Surrogate-model predictions

formula; case; method; binding energy of the neutral pair [eV]
wurtzite GaN; Ta on the Ga sublattice next to one Al atom in place of a host Ga atom; ML-HSE06; 0.03